| Compound | Symmetry | Theory | Result |
|---|---|---|---|
| MnCr3Sb3F17 | Pmn21, No. 31 | ML-r2SCAN+U | vibrational Helmholtz energy A_vib at 1000 K -302 meV atom⁻¹ |
| DyMg(SO4)(ONa)3 | Pnma, No. 62 | ML-r2SCAN+U | vibrational Helmholtz energy A_vib at 100 K 70.4 meV atom⁻¹ |